Estimates, from a fitted model

Columns: ML-estimated static dielectric constant; ML-estimated thermal conductivity [W/(m K)]; ML-estimated compression modulus [GPa]; ML-estimated melting temperature T_m [K]
Yb2MnNiO6 = 19.2 3.0 181 1868
Mg5Cd2MoSe10 = 9.5 1.5 38.4 1218
K2PdBr6 = 8.4 0.78 16.2 686
Ca3InFeO6 (space group No. 167) = 15.0 3.2 141 1889
Sr2CuGe2O7 = 8.8 3.0 87 1708
ZnH2 = 9.0 5.0 23.2 417
Rb3La(AsO4)2 = 10.6 1.4 47.2 1469
SrTi0.3Zr0.7O3 = 68 3.8 153 2537